Mo2O12SrV2 in P2_1/c; ML-r2SCAN; effective hole mass: 6.4 mₑ
film of rhombohedral GeSb2Te4 (0001) on orthorhombic MgSiN2 (010); ML-r²SCAN+rVV10 (remark: this method failed a lab check); work of separation: 0.39 J m-2